Estimates for ideal, clean interfaces

R-3c PrAlO3(01-12) covered by Pnma SrCO3(101) was studied in surrogate r2SCAN+rVV10, where its work of separation equals 1.29 J/m².

Fm-3m RbF(100) covered by Pm-3m LaAlO3(110) was studied in surrogate r2SCAN+rVV10, where its work of separation equals 0.53 J/m².